Rough figures, taken from calculations and perturbed at random

crystal	symmetry	system	functional	remark	result
baddeleyite-type HfO2	-	complex of a W_Hf substitution and a V_Hf vacancy	approximate HSE06	W_Hf–v_Hf(-4) may not be converged; W_Hf–v_Hf can rearrange into a lower defect; v_Hf(-4) may not be converged	complex binding energy, W_Hf(0) + v_Hf(-4) → W_Hf–v_Hf(-4) 0.01 eV
4H-SiC	P63mc	complex of C replacing a Si atom and a missing Si atom	approximate HSE06	C_Si–v_Si can rearrange into a lower defect; v_Si can rearrange into a lower defect	binding energy of the -3 complex 0.13 eV